Estimated by a model fitted to DFT

Formula, Functional, Remark, Work of separation W_sep [J m⁻²]
AgCuS(010) deposited on CaS(100), ML-estimated r²SCAN+rVV10, -, 0.38
Im-3m Li(100) on Pmc21 ScAlN2(010) [wurtzite (10-10)], ML-estimated r²SCAN+rVV10, this method failed a lab check: work of separation, 1.59
FePd(001) deposited on LiF(100), ML-estimated r²SCAN+rVV10, this method failed a lab check: work of separation, 1.28
YMg(100) deposited on BaO2(001), ML-estimated r²SCAN+rVV10, this method failed a lab check: work of separation, 7.61
ZrB12(111) deposited on Mg4Nb2O9(0001), ML-estimated r²SCAN+rVV10, this method failed a lab check: work of separation, 1.14
CoAl(110)/Y2SiO5(−111), ML-estimated r²SCAN+rVV10, this method failed a lab check: a work of adhesion's change between two substrates, 1.12
Mg(0001) deposited on WC(10-11), ML-estimated r²SCAN+rVV10, -, 2.62
SrGa4O7(100) deposited on LaGaO3(110), ML-estimated r²SCAN+rVV10, -, 2.23
Im-3m Mo(100) on I-42d CdSnAs2(100), ML-estimated r²SCAN+rVV10, this method failed a lab check: work of separation, 2.77
MnGa(001) deposited on CaIn2P2(0001), ML-estimated r²SCAN+rVV10, this method failed a lab check: work of separation, 2.13
TiB2(0001) deposited on YNiSb(110), ML-estimated r²SCAN+rVV10, this method failed a lab check: work of separation, 3.46
InOF(101) deposited on NbFeSb(110), ML-estimated r²SCAN+rVV10, -, 1.83
Fe(110)/corundum-type Al2O3(11−20), ML-estimated r²SCAN+rVV10, this method failed a lab check: a work of adhesion's change between two substrates, 1.99
Hf5Si3(10-10) deposited on CuGaS2(110), ML-estimated r²SCAN+rVV10, this method failed a lab check: work of separation, 2.79
Ni3Sn4(001) deposited on PbClF(001), ML-estimated r²SCAN+rVV10, this method failed a lab check: work of separation, 0.45
R-3m Sr2NI(10-14) on R-3m RbLaSe2(0001), ML-estimated r²SCAN+rVV10, -, 0.22
cubic CdSe(110) deposited on Cu2ZnSiTe4(110), ML-estimated r²SCAN+rVV10, -, 0.65
F-43m ErNiSb(110) on Fm-3m Li2S(110), ML-estimated r²SCAN+rVV10, -, 0.83
Pt(111) deposited on Ba2HfS4(001), ML-estimated r²SCAN+rVV10, this method failed a lab check: work of separation, 1.52
Ti2AlN(0001) deposited on Sr2PdO3(001), ML-estimated r²SCAN+rVV10, this method failed a lab check: work of separation, 2.57
Pnma IrGe(011) on P63/mmc BaNiO3(10-10), ML-estimated r²SCAN+rVV10, this method failed a lab check: work of separation, 1.3
TaNi3(010) deposited on TiSi(210), ML-estimated r²SCAN+rVV10, -, 4.29
YZn(110) deposited on CuAl(10-1), ML-estimated r²SCAN+rVV10, -, 2.62
hexagonal Co(10-11) deposited on Ca4Sb2O(001), ML-estimated r²SCAN+rVV10, this method failed a lab check: work of separation, 1.56
TaRu(110) deposited on YNi2(111), ML-estimated r²SCAN+rVV10, -, 3.84
LaGaO3(001) deposited on Ca3WO6(010), ML-estimated r²SCAN+rVV10, -, 2.76
Fm-3m Al(111) on P3121 AlPO4(10-10), ML-estimated r²SCAN+rVV10, this method failed a lab check: work of separation, 0.65
Sr2Ta2O7(010) deposited on Ba3As2O8(01-12), ML-estimated r²SCAN+rVV10, -, 1.17
Ta2GaC(0001) deposited on Y2C(0001), ML-estimated r²SCAN+rVV10, -, 3.17
Fm-3m NbN(100) on Pm-3m LaMg(100), ML-estimated r²SCAN+rVV10, -, 1.84
SmRh(110) deposited on Nb3Si2(100), ML-estimated r²SCAN+rVV10, -, 3.24
ScPd3(110) deposited on hexagonal Co(10-10), ML-estimated r²SCAN+rVV10, -, 3.6